Estimates, from a fitted model

For each compound: ML-estimated α_L [10⁻⁶ K⁻¹]; ML-estimated Debye temperature [K]
SiNiIr: 9.9 337
Ti0.9Mg1.1H1.7: 13.2 614
KCrSi₂O₆: 9.5 608
Br₁₀Ho₃Li: 28.4 148
OsNi₆Na₆S₃O₂₀: 15.0 427
TiC₀.₉₃₁₂In₀.₀₂₈₈: 8.5 887
Cl₃Fe₂O₁₅Rb₃: 26.4 267
In₂EuGeS₆: 10.8 242